Estimated by a model fitted to DFT

germanium, nearest-neighbour pair of the N_Ge substitutional defect and the Mn-on-Ge substitution by estimated HSE06 → charge-conserving binding energy for Mn_Ge(0) + N_Ge(0) → Mn_Ge–N_Ge(0) 1.41 eV